Estimates for ideal, clean interfaces

{"formula": "P-3m1 PtSe2(0001) on P63/mmc Sm(0001)", "xc": "ML-predicted r²SCAN+rVV10", "interface separation energy [J/m2]": 2.4}
{"formula": "P3121 BeF2(10-10) on I4/mmm Ca4As2O(101)", "xc": "ML-predicted r²SCAN+rVV10", "interface separation energy [J/m2]": 1.2}
{"formula": "TbTe (100)/LuIr2 (111) interface", "xc": "ML-predicted r²SCAN+rVV10", "interface separation energy [J/m2]": 2.3}
{"formula": "I4/mcm Ta2B(211) on I4/mcm CuAl2(211)", "xc": "ML-predicted r²SCAN+rVV10", "interface separation energy [J/m2]": 4}
{"formula": "Ta2N (10-10)/rhombohedral Al2O3 (01-12) interface", "xc": "ML-predicted r²SCAN+rVV10", "remark": "this method failed a lab check: work of separation", "interface separation energy [J/m2]": 2.8}
{"formula": "Ta2C (01−11) with an AgMg (110) overlayer", "xc": "ML-predicted r²SCAN+rVV10", "remark": "this method has passed no lab check, and failed one on pairs that react", "work of interfacial separation per unit area [J/m2]": 2.3}
{"formula": "NbSe3 (001)/AlAs (110) interface", "xc": "ML-predicted r²SCAN+rVV10", "remark": "this method failed a lab check: work of separation", "interface separation energy [J/m2]": 0.5}
{"formula": "CuAl (001)/PbS (100) interface", "xc": "ML-predicted r²SCAN+rVV10", "remark": "this method failed a lab check: work of separation", "interface separation energy [J/m2]": 1.4}